Within ML-r²SCAN+rVV10 with HSE06 band edges, a zinc vacancy (VZn) in ordered KMg₀.₅Zn₀.₅P (Ibam, no. 72) (remark: further charges may be stable) is found to have a transition level ε(0/-) measured from the VBM of 0.31 eV.
Hydrogen in an interstitial position (Hᵢ) in Y₂Mo₃O₁₂ (Pba2, no. 32) was studied in ML-DD-RSH-CAM (remark: further charges may be stable), where its transition level ε(0/-) measured from the VBM equals 6.50 eV.
Within ML-DD-RSH-CAM, indium-site gold (AuIn) in InBO₃ (R3̄c, no. 167) (remark: further charges may be stable) is found to have a transition level ε(0/-) measured from the VBM of 3.92 eV.
Within ML-r²SCAN+rVV10 with HSE06 band edges, aluminum-site zirconium (ZrAl) in ordered In₀.₈₇₅Al₀.₁₂₅P (F4̄3m, no. 216) (remark: further charges may be stable) is found to have a transition level ε(0/-) measured from the VBM of 1.85 eV.